Properties predicted by machine learning:

When Cs2Mg3Sb2Te3S4 [Imma] is calculated with ML-r2SCAN, the electronic permittivity by r2SCAN is 6.89. When Fr2LiLuI6 [Fm-3m] is calculated with ML-HSE06, the electronic permittivity is 3.67. When calcium titanium oxide [Imma] is calculated with ML-HSE06, the electronic permittivity is 5.06. We ran ML-HSE06 on Ta3As(PO4)6 [R3] and found that its electronic permittivity is 3.12. When HgBe3Se4 [C2] is calculated with ML-r2SCAN, the electronic permittivity by r2SCAN is 6.67. We ran ML-HSE06 on Nd4ErZr3VO15 [Pnma] and found that its electronic permittivity is 4.26. We ran ML-r2SCAN on ordered LiMg0.5Hg0.5P [P-4m2] and found that its electronic permittivity by r2SCAN is 9.0. When KRbScZnF7 [P1] is calculated with ML-HSE06, the electronic permittivity is 2.05. When MgMo2O3(SbO4)(Sb2O7) [Cc] is calculated with ML-HSE06, the electronic permittivity is 4.09. We ran ML-r2SCAN on TlTiO(NO3)3 [P21] and found that its electronic permittivity is 3.16. We ran ML-r2SCAN on PbMg2O4 [P21/c] and found that its electronic permittivity by r2SCAN is 4.33. We ran ML-r2SCAN+U+rVV10 and HSE06 on Rb6Ni3B2O9 [I4/mmm] and found that its electronic permittivity is 2.77. We ran ML-r2SCAN on calcium astatide [P-3m1] and found that its electronic permittivity is 4.08. When ZrZnAgPdF12 [R-3] is calculated with ML-r2SCAN and HSE06, the electronic permittivity is 2.80. When Tl4SrTe3 [I4/mcm] is calculated with ML-r2SCAN, the electronic permittivity is 13.1. We ran ML-HSE06 on Fr3Gd2AlMo6O24 [P-1] and found that its electronic permittivity is 3.03. When YSc3O6 [Ibca] is calculated with ML-r2SCAN, the electronic permittivity is 4.14. We ran ML-HSE06, on the structure from r2SCAN+rVV10 on Tl9Fe2BiTe6O12 [Cm] and found that its electronic permittivity is 7.84. We ran ML-r2SCAN on InTaO4 [P21/c] and found that its electronic permittivity by r2SCAN is 4.87. We ran ML-HSE06 on CsNpNbO6 [Amm2] and found that its electronic permittivity is 3.97. When K2Ga2Sb2O7 [P-3m1] is calculated with ML-r2SCAN, the electronic permittivity by r2SCAN is 3.11. When Ba3Ta2NbCl21 [P-1] is calculated with ML-r2SCAN, the electronic permittivity is 3.56. When La2MnZn3Ni2O10 [P1] is calculated with ML-HSE06, the electronic permittivity is 4.83. When Rb4ScAl3Cr2O14 [P2/c] is calculated with ML-r2SCAN+U, the electronic permittivity is 2.85. We ran ML-r2SCAN on CeAl3PS4 [P-1] and found that its electronic permittivity by r2SCAN is 6.21. We ran ML-r2SCAN on ordered Al2CSe0.5S0.5 [I-4] and found that its electronic permittivity is 6.41. We ran ML-r2SCAN on In2O2 [C2] and found that its electronic permittivity by r2SCAN is 5.86. We ran ML-HSE06, on the structure from r2SCAN+U on LaLuCr4Bi2O12 [P-1] and found that its electronic permittivity is 5.67. We ran ML-r2SCANh on SrRuO(O2)2 [P4/mcc] and found that its electronic permittivity is 3.77. When BaNi2S3 [Immm] is calculated with ML-r2SCAN, the electronic permittivity by r2SCAN is 9.4. We ran ML-r2SCAN and HSE06 on Fr3MnH5 [I4/mcm] and found that its electronic permittivity is 3.25. We ran ML-HSE06 on ordered Hf0.75Ti0.25O2 [P1] and found that its electronic permittivity is 4.68.